README: all listed values are machine-learned estimates of what the stated method would give and should not be cited as calculations or measurements. Some random noise has been added.

The ML-estimated HSE06 prediction for the capture energy (drop in energy on adding one neutral interstitial to the neutral cluster) of the N_i defect held at a complex of one vacancy and one Be on adjoining lattice sites in Si is about 5.1 eV.
Applied to the vanadium-on-Si substitution as a nearest neighbour of O occupying one Ge site in SiGe (F-43m), ML-estimated HSE06 gives the pair binding strength (energy by which the neutral pair lies below its separate neutral constituents) as about 2.43 eV.
For Si containing the F_i defect attached to a single Be3V defect (remark: all defects neutral), the interstitial-to-cluster binding energy expected from ML-estimated HSE06 is 3.3 eV.
We report the ML-estimated HSE06 total association energy (energy released when the vacancy and all dopants come together, all species neutral) for the vacancy-centred Ge2SeV cluster in silicon as 3.5 eV.
For reference, the ML-estimated HSE06 binding energy for Ga on the Ge sublattice in the first coordination shell of a single Se atom replacing Ge in germanium (remark: all defects neutral) is 1.5 eV.
As for Si (Fd-3m) with Na on the Si sublattice sitting right next to substitutional In, the binding energy (energy released when two neutral defects form a neutral pair) with ML-estimated HSE06 comes out at about 1.4 eV.
The ML-estimated HSE06 result for the neutral complex binding energy of the nearest-neighbour pair of H substituting for Si and O substituting for Si in SiGe, ordered as zinc blende (the real alloy is random) is about 1.66 eV.
Method: ML-estimated HSE06; property: total complex binding energy (summed formation energies of the neutral constituents minus that of the neutral cluster); structure: a vacancy with one Sb and one Mg on neighbouring lattice sites in Si; value: 4.2 eV.
Question: For a single Al interstitial and a single Hf atom replacing Ge side by side in SiGe, ordered as zinc blende (the real alloy is random), what is the complex binding energy (sum of the two neutral formation energies minus that of the neutral pair) in ML-estimated HSE06? Answer: about 2.5 eV.
ML-estimated HSE06 trapping energy (energy released when the neutral cluster binds one more neutral interstitial) for the complex formed when the Mn_i defect joins the BV complex in Ge: about 4.0 eV.
The ML-estimated HSE06 result for the pairwise binding energy of interstitial H as a nearest neighbour of one Ta atom in an interstitial position in germanium (remark: all defects neutral) is about 1.94 eV.
The pairwise binding energy for a pair of adjacent defects in SiGe, ordered as zinc blende (the real alloy is random) comprising Mg at a site normally held by Si and the Bi_Si substitutional defect (remark: all defects neutral), according to ML-estimated HSE06, is about 1.3 eV.
